Predictions of a model fitted to DFT for known or invented materials:

Calculations on hexagonal RhScO₃ [#185] with ML-r²SCAN+U yield a volume of 11.0 Å³ per atom.
With ML-HSE06, we obtain for rhombohedral MgZnIn₂AlAs₃S₂ [#160] a volume of 24.5 Å³ per atom.
With ML-r²SCAN, we obtain for Zr4Zn5Os2Al [Amm2] a volume of 16.9 Å³ per atom.
With ML-r²SCAN, we obtain for orthorhombic CuTaRh₂Pd₂ [#31] a volume of 14.3 Å³ per atom.